Estimates, from a fitted model

Columns: ML-estimated band gap [electronvolts]; ML-estimated formation enthalpy [eV/atom]; ML-estimated thermal conductivity λ [W/(m K)]
Ga3HgK2Se8 = 2.17 -0.8 0.59
Zn0.95Ni0.05Se = 2.52 -0.8 6.1
CoLa2O6Sb = 1.87 -2.7 2.39
TlI0.05Br0.95 = 2.73 -0.9 0.413
tetragonal SrAg2SnTe4 [I-4, No. 82] = 0.77 -0.58 0.479
Cu3NbS3.65Se0.35 = 2.49 -0.70 3.06
Co2S2.7Se0.3 = 0.35 -0.52 4.76
KTbO2 = 5.42 -3.0 4.68
Rb4Hf2.4Ge0.6Te14 = 0.94 -0.76 0.56
AgAl0.9Ga0.1Te2 = 2.10 -0.42 0.99
Sm2FePtO6 = 1.52 -2.6 3.13
Ge0.92Si0.08O2 = 5.08 -2.0 9.2
Er2NiB4O10 = 4.23 -3.0 4.04
monoclinic MnPS [P2_1/c, No. 14] = 0.95 -0.64 9.1
Ba5Bi1.25Fe0.75O11 = 1.33 -2.4 1.20
Cd0.4Mg0.6Sc2S4 = 2.54 -1.9 3.33
Rb2Tl2Cl6 = 2.53 -1.5 0.58
Sr3In2TeO9 = 3.89 -2.4 2.53
Ge0.74V0.1974Nb0.0126O2 = 3.32 -2.0 4.09
Tl2Hg2.7Be0.3Te4 = 0.87 -0.23 0.288
trigonal MnPbSO6 [P312, No. 149] = 2.44 -1.6 2.17
Ar0.99Gd0.01 = 12.69 -1.1 3.96
CaInGaAs2S7 = 2.22 -0.77 0.77
Rb8TeW3Br24 = 1.75 -1.3 0.435
BaAsSeTe2 = 1.03 -0.9 0.54
Co(SbSe2)2 = 0.61 -0.30 1.12
SbIn2S4 = 1.86 -0.57 1.02
Zn0.95In0.05P0.04Te0.96 = 2.00 -0.57 4.62
orthorhombic Cs2RbNbS4 [Fddd, No. 70] = 3.23 -1.4 0.78
BaAgNaGeSe4 = 1.91 -1.0 0.55
Li2PdSnS4 = 1.57 -0.9 2.82
Cu1.7Ag0.3ZnSnSe4 [I-4] = 0.98 -0.48 2.21